| formula | space group | method | remark | result |
|---|---|---|---|---|
| CrZrO6 | C2 | ML-hybrid DFT (HSE06) | - | estimated VBM–CBM gap 3.01 eV |
| amorphous W54B18Co20Si8 | - | ML-DFT (r2SCAN) | a learned potential made the glass; the modulus is about 15% above a fully relaxed glass's | elastic modulus (E) 243 GPa |